Rough figures, taken from calculations and perturbed at random

Calculations on a Si-for-Sc substitution adjacent to a Si-for-Sc substitution in bixbyite Sc2O3 with approximate DFT-HSE06 (remark: the host may rearrange around Si_Sc–Si_Sc(+4)) yield a (+4/+3) charge transition level below the CBM of 5.44 eV.
Calculations on an Al-for-Sn substitution adjacent to an In-for-Sn substitution in rutile SnO2 (space group #136) with approximate DFT-HSE06 yield a (0/−1) charge transition level below the CBM of 2.16 eV.
Calculations on a Ge-for-La substitution adjacent to an Y-for-La substitution in hexagonal La2O3 with approximate DFT-HSE06 (remark: Ge_La–Y_La(-1) has rearranged away from the named sites; the host may rearrange around Ge_La–Y_La(-1)) yield a (+1/−1) charge transition level below the CBM of 2.07 eV.
Calculations on the H interstitial adjacent to the O self-interstitial in ZrHfO4 (space group #7) (ordered mixed crystal) with approximate DFT-HSE06 yield a (+2/+1) charge transition level below the CBM of 5.1 eV.
With approximate DFT-HSE06, we obtain for an Al-for-Ti substitution adjacent to a N-for-O substitution in anatase TiO2 (remark: Al_Ti–N_O(+6) may not be converged) a (+6/+4) charge transition level below the CBM of 1.72 eV.
With approximate DFT-HSE06, we obtain for a Mn-for-Ga substitution in hexagonal GaN a (0/−1) charge transition level below the CBM of 1.28 eV.
Calculations on a Cl-for-O substitution adjacent to a Li-for-Ga substitution in monoclinic Ga2O3 with approximate DFT-HSE06 yield a (+1/0) charge transition level below the CBM of 2.97 eV.
Calculations on a N-for-O substitution adjacent to an Y vacancy in bixbyite Y2O3 with approximate DFT-HSE06 yield a (0/−3) charge transition level below the CBM of 2.82 eV.